Estimates, from a fitted model

Columns: ML-estimated band gap energy [electronvolts]; ML-estimated Debye characteristic temperature [K]; ML-estimated incompressibility [GPa]
Al4Br2Cs2Sn, 1.52 200 26.0
FeHfO3, 2.22 420 173
CsGePS5, 3.08 200 17.2
Cs4AlF7, 9.15 200 29.0
BaB2Te4, 1.71 160 22.4
RbHgAsSe3 (No. 14), 1.83 130 18.5
Ga0.36Bi2.64TaO7, 3.27 290 86
CaZr4(CoO4)3, 2.65 570 181
Cd0.38Hg0.62Te, 0.31 140 40.9
CuFeSeO, 0.50 250 64
Na0.2Ca0.8B15, 0.50 1200 181
YGaSi2O7, 6.81 580 158
KAsBr2O, 3.20 150 12.6
CdBrF, 4.72 200 40.4
Ba2GdW0.7Mo0.3O6, 1.66 360 134
Li3TeClO4, 4.45 390 48.7
Re2BrN2F9, 2.54 150 11.6
HgAlPSe, 1.74 240 69
I-42d InCu0.55Ag0.4Te1.7S0.3, 0.91 180 42.8
Li3Bi2I9, 1.84 130 15.3
Ba0.3Sr0.7Al2O4, 6.48 490 93
CaCu2.88Ni0.12Ge4O12, 2.51 670 223
Sr9RuW3C4O22, 2.16 340 74
Cs2KFeCl6, 2.22 170 18.8